Rough figures, taken from calculations and perturbed at random

At the approximate HSE06 level, Al on the Zr site next to a F interstitial in monoclinic ZrO2 (remark: Al_Zr–F_i(0) can rearrange into a lower defect; Al_Zr–F_i can rearrange into a lower defect) shows a 0/-2 level relative to the VBM of 2.06 eV. At the approximate HSE06 level, a hydrogen atom at an interstitial site beside a titanium atom occupying a hafnium site in HfSiO4 (space group I41/amd) shows a +1/0 level, VBM-referenced of 2.54 eV.